Learned estimates of DFT results for real and hypothetical materials (not first-principles results):

ML-r²SCAN with HSE06 band edges run on ZnBe3Te4 (space group P-43m, cubic), substitutional Cl on the Te site (Cl_Te) (remark: further charges may be stable) finished: acceptor level (0/-1) above Ev = 2.10 eV
ML-r²SCAN+rVV10 run on FrKTe (space group Pnma) finished: predicted band gap Eg = 2.31 eV
an ML model of a dielectric-dependent hybrid with spin–orbit coupling run on KTaO3/BaxSr1−xHfO3 (x = 0.5) heterojunction, (001) orientation, at the in-plane lattice constant of KNbO3 (remark: this method failed a lab check) finished: conduction band discontinuity ΔEc (positive if higher in Ba0.5Sr0.5HfO3) = 2.05 eV
ML-HSE06 run on LaPdSb (space group F-43m, cubic) finished: high-frequency dielectric constant ε∞ = 15.4
ML-r²SCAN run on BaRuAl3 (space group C2/m), (100) surface finished: surface energy γ = 0.89 J/m²
ML-r²SCAN+rVV10 with HSE06 band edges run on Cd (0001) coating on GaN (11−20) (wurtzite type) finished: n-type Schottky barrier = 1.11 eV
ML-r²SCAN+rVV10 run on NiSi3P4 (space group Pmn21), (120) surface, from the bulk band edges finished: E_vac − E_VBM = 5.12 eV
ML-r²SCAN+rVV10 run on germanium-tellurium-selenium glass (32 at.% Ge, 37 at.% Te and 31 at.% Se) (remark: a learned potential made the glass) finished: ΔEf = -0.05 eV/atom
ML-r²SCAN+rVV10 run on amorphous Zn53Al40W7 oxide (remark: a learned potential made the glass) finished: ρ = 4.75 g/cm^3
ML-r²SCAN+rVV10 run on SrPrInS4 (space group Pnma) finished: compression modulus = 56 GPa
ML-r²SCAN+rVV10 with HSE06 band edges run on 1L SnS2/Td-MoTe2 interface (remark: this method failed a lab check) finished: n-type Schottky barrier = 0.27 eV
ML-r²SCAN run on Ca3Pt7Bi2 (space group R-3m, rhombohedral) finished: unscreened plasma frequency ωp from the r²SCAN functional = 3.15 eV
ML-r²SCAN run on Ti5CuSb3 (space group P63/mcm) finished: predicted band gap Eg = 0.00 eV
ML-RPBE run on Sr2ThGe2(112) surface (space group P4/nmm, tetragonal) finished: RPBE ΔE_ads(*N) = -1.39 eV
ML-HSE06 with spin–orbit coupling run on AlSb/In0.75Al0.25As0.75Sb0.25 on GaSb(001) (remark: this method failed a lab check) finished: conduction band discontinuity ΔEc (positive if higher in In0.75Al0.25As0.75Sb0.25) = -1.03 eV
ML-r²SCAN run on WN (space group P6_3/mmc, hexagonal) finished: intrinsic resistivity at 300 K = 18.1 uOhm cm